Surrogate-model predictions

Task: estimate the surrogate HSE06 result for F_O–Znᵢ in zinc oxide (remark: shallow levels aren't counted).
Answer: (3+/+) level relative to the valence band maximum 2.13 eV